Surrogate-model predictions for real and hypothetical materials:

[ML-r2SCAN] a-As19Sb22Te59 (at.%) (remark: a learned potential made the glass): εs = 37.5
[ML-r2SCAN] Sc3SnC (space group Cmcm), neutral Sc vacancy, Sc-rich: formation enthalpy = 3.27 eV
[ML-r2SCAN] CaZrO3 (space group Pnma), neutral missing oxygen atom, O-rich: formation enthalpy = 7.11 eV
[ML-r2SCAN+rVV10] RbLiPbO2 (space group Cmm2), at 300 K: kL (no isotope scattering) = 1.88 W/mK
[ML-r2SCAN+U+rVV10] NaMgCl3 (space group P-1), (001) surface, from the bulk band edges: ionisation energy = 7.87 eV
[ML-HSE06] RbIn3Ag2Se6 (space group I-42d), silver interstitial (remark: further charges may be stable): ε(0/+) − Ev = 1.27 eV
[ML-r2SCAN] TcMn3 (space group P6_3/mmc): G-modulus = 64 GPa
[ML-r2SCAN] Sc4V9In2Mo3N16 (space group P3m1): ΔHf = -1.26 eV per atom